| formula | space group | case | method | remark | result |
|---|---|---|---|---|---|
| NiRhSi | P2_1/m, monoclinic | - | ML-DFT (r2SCAN) | - | formation energy -0.67 eV/atom |
| Li3Mo2NbSe4 | P-1, triclinic | (01-1) face | ML-r2SCAN+rVV10 | - | surface energy 0.57 J/m2 |
| CoSi2(110)/1L-BiOCl contact | - | - | ML-r2SCAN+rVV10 with HSE06 band edges | this method failed a lab check | electron barrier -0.02 eV |
| LaY0.25Al0.75O3/LaLu0.25Al0.75O3 (substrate: La0.5Y0.5ScO3(001)) | - | - | an ML model of a dielectric-dependent hybrid + spin-orbit coupling | this method failed a lab check | hole barrier from the first layer into the second -0.12 eV |
| amorphous Hf85Al15 oxynitride with 5% N | - | - | ML-r2SCAN+rVV10 | a learned potential made the glass | density 8.89 g/cm³ |
| amorphous silicon magnesium oxide (Si0.76Mg0.24O1.76) | - | - | ML-r2SCAN+rVV10 | a learned potential made the glass | Young's modulus 74 GPa |
| GeNa2S3 | Immm, orthorhombic | Mn_Na center, in the growth environment that most promotes this defect | ML-r2SCAN with HSE06 band edges | further charges may be stable | formation energy with Fermi level in mid gap 0.35 eV |
| AsCaTi | I4/mmm, tetragonal | (001) face | ML-DFT (r2SCAN) | - | work function 2.16 eV |
| As2Li8Po | Immm, orthorhombic | (210) face | ML-DFT (r2SCAN) | - | surface energy 0.47 J/m2 |
| AlP0.75As0.25/GaSb0.5P0.5 (substrate: GaP0.9375Sb0.0625(001)) | - | - | ML-HSE06 + spin-orbit coupling | this method failed a lab check | electron barrier from the first layer into the second 0.33 eV |
| zinc silicon nitride (ZnSiN2) | Pbca, orthorhombic | - | ML-r2SCAN, quasi-harmonic to first order | - | mean linear thermal expansion at 300 K by r2SCAN 4.2 10⁻⁶/K |
| P63/mmc LaSeF(10-10) on P4mm BaTiO3(210) | - | - | ML-r2SCAN+rVV10 | this method failed a lab check | work of separation 1.18 J/m² |
| F7GaZn2 | P-1, triclinic | - | ML-hybrid DFT (HSE06) | - | estimated band gap 6.41 eV |
| Ga2O6PrY | Pmc2_1, orthorhombic | - | ML-DFT (r2SCAN) | without LO-TO splitting | highest zone-center phonon 681 cm-1 |
| amorphous Se-Ga-Ge (17 at.% Ga and 7 at.% Ge, balance Se) | - | - | ML-r2SCAN+rVV10 | a learned potential made the glass | formation energy -0.25 eV/atom |
| ZrCu4Sn | F-43m | - | ML-DFT (r2SCAN) | - | plasma frequency 2.75 eV |
| I4/mmm Ca4P2O(101) on Pm-3m SrTiO3(100) | - | - | ML-r2SCAN+rVV10 with HSE06 band edges | - | valence offset (film less substrate) 2.70 eV |
| GdSi2/ZnS(001) Schottky contact | - | - | ML-r2SCAN with HSE06 band edges | this method failed a lab check; 4f levels left out | electron barrier 1.06 eV |
| GaIr | Pm-3m, cubic | (111) face | ML-DFT (r2SCAN) | - | work function 4.86 eV |
| Ru3TaTi4 | P4/mmm, tetragonal | - | ML-DFT (r2SCAN) | - | plasma frequency 4.46 eV |
| GeLaNbSe5 | I4/mmm, tetragonal | - | ML-r2SCAN+rVV10 | - | estimated band gap 0.00 eV |
| amorphous silicon tantalum aluminum oxide (Ta/(Si+Ta+Al) = 0.26, Al/(Si+Ta+Al) = 0.08) | - | - | an ML model of a learned potential | - | density 3.45 g/cm³ |
| InK2LiP2 | Cmce, orthorhombic | Va_Li center | ML-DD-RSH-CAM | further charges may be stable | transition level above valence band (0/-1) 0.27 eV |
| Sb2SnZr5 | I4/mcm, tetragonal | - | ML-DFT (r2SCAN) | - | bulk modulus 119 GPa |